Output of a DFT surrogate for real and hypothetical materials (not calculations).

1. U2Ti5Zn2O14 (R-3c): ML-r²SCAN universal anisotropy index 0.24
2. Sr4CaAlZnAu (P-3m1): ML-r2SCAN+rVV10 universal anisotropy index 0.5
3. Hf5ScGa3Ir (I4/mmm): ML-r²SCAN universal anisotropy index 1.5
4. TbPd2In (P6_3/mmc): ML-r²SCAN universal anisotropy index 0.09
5. GdPt5 (P6/mmm): ML-r²SCAN universal anisotropy index 0.15
6. PbMnInBr5 (C2/c): ML-r2SCAN+U+rVV10 universal anisotropy index 2.5
7. Na5NCl2 (R-3m): ML-r²SCAN universal anisotropy index 0.6
8. MnAl4 (Cm): ML-r²SCAN universal anisotropy index 0.25
9. NiV2(GeO4)2 (P2_1): ML-r2SCAN+U universal anisotropy index 0.4
10. Pd2RhBi6 (P-3m1): ML-r2SCAN+rVV10 universal anisotropy index 0.7
11. Ba2Ca2AlGaPt4 (C2/c): ML-r²SCAN universal anisotropy index 0.6
12. Cs3AsS4 (I-43m): ML-r2SCAN+rVV10 universal anisotropy index 0.8